Compound  Space group  System  Theory  Ionization energy [eV]
KNiCl₃(101̄0) surface  P6₃cm  -  ML-r2SCAN+U+rVV10  6.31
Yb₇ScO₁₂(0001) surface  R3̄  -  ML-r2SCAN  4.72
La₂O₃(011̄2) surface  R3̄c  -  ML-r2SCAN  4.11
La2S3  Pnma  (013) surface  ML-r2SCAN  5.28
Ra2SnO4  Pbam  (111) surface  ML-r2SCAN  3.78
Ba4P2O  Cmce  (010) surface  ML-r2SCAN  2.80
C₁₂H₂₂BN(201) surface  P2₁  -  ML-r2SCAN+rVV10  5.13
Y₂Te₂O(021) surface  Cmc2₁  -  ML-r2SCAN+rVV10  5.30
SiAs2O8  P2/c  (011) surface  ML-r2SCAN  8.46
Tl₃YSe₃(001) surface  P2₁/m  -  ML-r2SCAN  4.42
RbCaNpCl₆(0001) surface  P3̄1c  -  ML-r2SCAN+rVV10  4.10
CdIn2GeP4  Pmn21  (100) surface  ML-r2SCAN+rVV10  5.45
GeHgTe₃(001) surface  C2  -  ML-r2SCAN  5.15
Ba₄As₂Se(110) surface  Pbam  -  ML-r2SCAN  2.56
NaTlAg₂Cl₆(011̄2) surface  R3  -  ML-r2SCAN+rVV10  6.82
Ca₂RuCl₆(010) surface  C2/m  -  ML-r2SCAN+rVV10  5.33